Compound; Space group; Theory; Debye temperature of the mean phonon frequency [K]
Sb15O20Br6; Fm-3m, #225; ML-r²SCAN+U; 506
Na8Ni5N10; Cm; ML-r2SCAN meta-GGA; 657
Zr2Ti4Nb2Ga3Te; Cmcm, #63; ML-r2SCAN meta-GGA; 346
Sr2AlGeP; P21/m; ML-r2SCAN meta-GGA; 322
Li3Er(CO3)3; Ama2; ML-r2SCAN meta-GGA; 1090
As3O4; P4_2/mbc, #135; ML-r2SCAN meta-GGA; 641
MnNb3Ru2Pt; Imm2; ML-r2SCAN meta-GGA; 312
Ag2HgSnSe2S2; C2, #5; ML-r²SCAN+rVV10; 263